Machine-learning estimates, not calculations

[ML-HSE06] monoclinic HfO2, complex of the Mg_Hf substitutional defect and an extra O atom between lattice sites at nearest-neighbour separation: binding energy (positive if they attract) (Mg_Hf(0) + O_i(0) → Mg_Hf–O_i(0)) = 1.41 eV